Surrogate-model predictions for possibly hypothetical materials (not simulated directly).

We ran ML-HSE06 on amorphous lanthanum silicon aluminum oxide (Si/(La+Si+Al) = 0.21, Al/(La+Si+Al) = 0.11) (remark: a learned potential made the glass) and found that its estimated E_g including tail states is 5.26 eV.
We ran ML-r2SCAN+rVV10 on SbH4PO4F6 [C2/c, no. 15] and found that its effective mass of electrons is 0.88 m0.
When CoC4 [Pa-3] is calculated with ML-r2SCAN+rVV10, the elastic shear modulus is 91 GPa.
We ran ML-r2SCAN on RbHf2(PO4)3 [R-3c, no. 167] and found that its electronic dielectric constant is 2.79.
When the interface of InAs with CdSe on a (001) InAs substrate is calculated with ML-HSE06+SOC (remark: this method failed a lab check), the band offset VBM(InAs) − VBM(CdSe) is 0.76 eV.
When NaCl(110) (Fm-3m) covered by ZnSnF6(11-20) (R-3), lattice match 3 is calculated with ML-r2SCAN+rVV10 with HSE06 band edges, the band offset VBM(ZnSnF6) − VBM(NaCl) is -2.81 eV.
When the strontium zinc tantalum nitride SrZnTaN3 [Cc, no. 9] is calculated with ML-HSE06 (remark: without LO-TO splitting), the highest phonon wavenumber at q = 0 (without LO–TO splitting) is 908 cm^-1.
When Sr3Pd2Au3 intermetallic [P-62m, no. 189] is calculated with ML-r2SCAN, the estimated bandgap energy is 0.00 eV.